Machine-learning estimates, not calculations

When the NiSi₂ (110) (Fm-3m)/PbSe (110) (Fm-3m) interface is calculated with surrogate r2SCAN+rVV10 (remark: this method failed a lab check: work of separation), the work of separation is 0.77 J/m².

We ran surrogate r2SCAN+rVV10 on the NdS (100) (Fm-3m)/NdTe (100) (Fm-3m) interface and found that its work of separation is 0.84 J/m².

When the PtCoO₂ (0001) (R-3m)/Pb (111) (Fm-3m) interface is calculated with surrogate r2SCAN+rVV10, the work of separation is 3.82 J/m².

When the CoSn₂ (100) (I4/mcm)/Y₅Si₃ (10-10) (P6₃/mcm) interface is calculated with surrogate r2SCAN+rVV10, the work of separation is 2.48 J/m².

We ran surrogate r2SCAN+rVV10 on the ScTaO₄ (11-1) (P2/c)/Ba₂ZnAs₂ (010) (Ibam) interface and found that its work of separation is 0.75 J/m².

We ran surrogate r2SCAN+rVV10 on the V₃Sb (110) (Pm-3n)/BaBiO₃ (010) (C2/m) interface (remark: this method failed a lab check: work of separation) and found that its work of separation is 4.33 J/m².

When the GdVO₄ (100) (I4₁/amd)/RbLaS₂ (0001) (R-3m) interface is calculated with surrogate r2SCAN+rVV10, the work of separation is 0.27 J/m².

We ran surrogate r2SCAN+rVV10 on the NiSi (001) (Pnma)/TaP (001) (I4₁md) interface and found that its work of separation is 4.47 J/m².

When Fm-3m LaBi(100) on P21/m TiS3(101) is calculated with surrogate r2SCAN+rVV10 (remark: this method failed a lab check: work of separation), the work of separation is 0.7 J/m².

When the InTe (110) (Fm-3m)/NbAs (001) (I4₁md) interface is calculated with surrogate r2SCAN+rVV10, the work of separation is 2.48 J/m².

We ran surrogate r2SCAN+rVV10 on the YSi₂ (11-20) (P6/mmm)/YGa₂ (10-11) (P6/mmm) interface and found that its work of separation is 1.66 J/m².

We ran surrogate r2SCAN+rVV10 on the PrBr₃ (10-10) (P6₃/m)/BeF₂ (10-10) (P3₁21) interface and found that its work of separation is 0.54 J/m².

When the Ir₃Ge₇ (110) (Im-3m)/TiPtGe (110) (F-43m) interface is calculated with surrogate r2SCAN+rVV10 (remark: this method failed a lab check: work of separation), the work of separation is 3.03 J/m².

We ran surrogate r2SCAN+rVV10 on Pm-3m ThRh3(111) on Fm-3m Ba2MgWO6(111) (remark: this method failed a lab check: work of separation) and found that its work of separation is 2.15 J/m².

When the Fe₂B (211) (I4/mcm)/TiAl (110) (P4/mmm) interface is calculated with surrogate r2SCAN+rVV10, the work of separation is 4.09 J/m².

We ran surrogate r2SCAN+rVV10 on P-3m1 CaI2(0001) on Pn-3m Cu2O(111) and found that its work of separation is 0.31 J/m².

We ran surrogate r2SCAN+rVV10 on the Rh (111) (Fm-3m)/LaNi₂ (111) (Fd-3m) interface and found that its work of separation is 3.76 J/m².

We ran surrogate r2SCAN+rVV10 on P63/mmc Nb2GaC(0001) on P63/mmc Zr2N2S(0001) (remark: this method failed a lab check: work of separation) and found that its work of separation is 3.63 J/m².

When the YPt₂ (110) (Fd-3m)/ZrMo₂ (110) (Fd-3m) interface is calculated with surrogate r2SCAN+rVV10, the work of separation is 4.65 J/m².

We ran surrogate r2SCAN+rVV10 on the PbS (100) (Fm-3m)/Ag₂O (100) (Pn-3m) interface and found that its work of separation is 1.32 J/m².

When the SrSn (111) (Cmcm)/IrSi (101) (Pnma) interface is calculated with surrogate r2SCAN+rVV10, the work of separation is 1.83 J/m².

When P-3m1 Sc2C(10-10) on Immm Rb2PtS2(011) is calculated with surrogate r2SCAN+rVV10 (remark: this method failed a lab check: work of separation), the work of separation is 1.01 J/m².

When the HfIr₃ (111) (Pm-3m)/PrMg (111) (Pm-3m) interface is calculated with surrogate r2SCAN+rVV10, the work of separation is 3.75 J/m².

We ran surrogate r2SCAN+rVV10 on the Ru₇B₃ (0001) (P6₃mc)/AlP (111)A (F-43m) interface (remark: this method failed a lab check: work of separation) and found that its work of separation is 3.72 J/m².